Surrogate-model predictions for possibly hypothetical materials.

[ML-r²SCAN+rVV10] rock salt-structured NaF(001) with a RuAl(110) overlayer (remark: this method failed a lab check): contact angle = 150 °
[ML-r²SCAN+U] Fe3V(AsO4)4 (Pm): estimated band gap volume deformation potential = 0.79 eV
[ML-r²SCAN+U and HSE06] Cr2 Fe1 K1 O14 Zr3 (No. 15): highest polar LO phonon frequency = 1020 cm-1
[ML-r²SCAN+rVV10 and HSE06] Cl3 Cu1 Rb1 (No. 178): 44 component of the elastic stiffness tensor in Voigt notation = 8.8 GPa
[ML-r2SCAN] Ce3 Cu1 In3 Ni15 Y2 (No. 139): lowest bulk plasmon energy = 12.7 eV
[ML-r²SCAN+U] Al1 Ca1 Cu1 O4 (No. 15): vibrational contribution to the free energy at 298 K = 53 meV atom⁻¹
[ML-r²SCAN+U] Bi2 Mn1 O8 P2 (No. 14): 12 component of the elastic stiffness tensor in Voigt notation = 40 GPa
[ML-r²SCAN+rVV10] F2 O1 Si1 (No. 29): DOS effective mass m_d* of the conduction band = 0.63 m_0
[ML-r2SCAN] Al2 Ir2 Sc1 Si3 Y3 (No. 1): bulk modulus (K) = 112 GPa
[ML-r²SCAN+rVV10] tetragonal W2B(001)/trigonal InSiTe3(0001) stack: interfacial dipole = 0.49 eV
[ML-r²SCAN+rVV10] amorphous Sb-Bi-In (31 at.% Bi and 9 at.% In, balance Sb) (remark: a learned potential made the glass): mean coordination number ⟨r⟩ = 4.3
[ML-r2SCAN] Ga2 Mg5 (No. 72): net spin moment = 0.000 μB/atom
[ML-r²SCAN+U and HSE06] Ba3 Ni2 O9 Pd1 (No. 194): optical refractive index = 2.37
[ML-r2SCAN] Au1 Ir1 Ta2 (No. 123): 33 component of the elastic stiffness tensor in Voigt notation = 401 GPa
[ML-r2SCAN] O8 Pb2 Pu1 Te1 (No. 14): valence-band density-of-states effective mass = 3.37 m_0
[ML-r2SCAN] B10 Fr1 H2 N4 O13 P1 (No. 1): Fröhlich α (holes) = 8.0